{"formula": "trigonal Ca2BaP2", "sg": "P-3m1", "xc": "ML-r2SCAN+rVV10", "remark": "without LO-TO splitting", "top optical phonon [cm-1]": 264}
{"formula": "orthorhombic WTaInTlO6", "sg": "Imma", "xc": "ML-rev-vdW-DF2", "energy of formation [eV/atom]": -2.03}